Estimated by a model fitted to DFT

Within surrogate HSE06, Br on the O sublattice with substitutional Al on the Hf site as its nearest neighbour in monoclinic HfO2 (remark: shallow levels aren't counted) is found to have a ε(0/-2) measured down from the conduction band edge of 0.15 eV.
Ca at a site normally held by Ga and a single W atom replacing Ga on neighbouring sites in InGaZnO4 in P2/m (an ordered alloy) was studied in surrogate HSE06 (remark: shallow levels aren't counted), where its +1/0 transition level relative to the CBM (downward) equals 0.02 eV.